Estimated by a model fitted to DFT

According to estimated HSE06, beryllium on the silicon site next to tellurium substituting for carbon in 4H-SiC has a binding energy associated with Be_Si(-2) + Te_C(+2) → Be_Si–Te_C(0) of 3.5 eV.